Surrogate-model predictions

At the estimated r2SCAN+rVV10 level, Pnnm OsP2(010) on Fd-3m ZnGa2O4(111) shows a work of separation of 1.9 J/m2.

According to estimated r2SCAN+rVV10, Pm-3m LaPd3(100) on Fm-3m Au(110) has a work of separation of 3.1 J/m2.

According to estimated r2SCAN+rVV10, the TaSb$_2$(10$\bar{1}$) (C2/m)/MgTi$_2$O$_5$(001) (Cmcm) interface (remark: this method failed a lab check: work of separation) has a work of separation of 0.8 J/m2.

At the estimated r2SCAN+rVV10 level, the Pt$_2$Ge$_3$(001) (Pnma)/Na(110) (Im$\bar{3}$m) interface shows a work of separation of 1.4 J/m2.